# A fitted model's guesses for materials that may not exist

Compound  Method  Remark  Schottky barrier Φn [eV]
SiGe(110) with a CrB overlayer  ML-r2SCAN with HSE06 band edges  this method failed a lab check  0.62
BP(001) with a Nb6C5 overlayer  ML-r2SCAN with HSE06 band edges  this method failed a lab check  1.05
AlGaSb2(110) with a Rh2P overlayer  ML-r2SCAN with HSE06 band edges  this method failed a lab check  0.45
Ti3Pd5 on BAs(001)  ML-r2SCAN with HSE06 band edges  this method failed a lab check  1.23
H-terminated diamond(100) with an YIn3 overlayer  ML-r2SCAN with HSE06 band edges  this method failed a lab check  4.58
BeTe(001) with an YSn3 overlayer  ML-r2SCAN with HSE06 band edges  this method failed a lab check  1.47
Si(100) with a Ti2In5 overlayer, with segregated Te  ML-r2SCAN with HSE06 band edges  this method failed a lab check  0.36
TiPt3 on α-Ga2O3(0001)  ML-r2SCAN with HSE06 band edges  this method failed a lab check  0.78